Compound, Theory, Remark, Barrier height Φ_Bn [eV]
TiAl(001) contact to trigonal Si3N4(10-10), ML-r2SCAN+rVV10 with HSE06 band edges, this method failed a lab check, 3.5
Nb3B4(001) contact to SrCuAs(0001), ML-r2SCAN+rVV10 with HSE06 band edges, this method failed a lab check, 0.7
Zr3Te(110) contact to RbH(100), ML-r2SCAN+rVV10 with HSE06 band edges, this method failed a lab check, 0.4
LaRu2(111) contact to SrTiO3(100), ML-r2SCAN+rVV10 with HSE06 band edges, this method failed a lab check, 0.2
TiAl(001) contact to Y2Ti2O7(110), ML-r2SCAN+rVV10 with HSE06 band edges, this method failed a lab check, 0.5
P42/mnm MoO2(001) on Fm-3m KCl(100), ML-r2SCAN+rVV10 with HSE06 band edges, this method failed a lab check, 2.4
Im-3m Li(100) on F-43m ZnSe(110), ML-r2SCAN+rVV10 with HSE06 band edges, this method failed a lab check, 0.4
TaP(001) contact to TaON(100), ML-r2SCAN+rVV10 with HSE06 band edges, this method failed a lab check, 0.5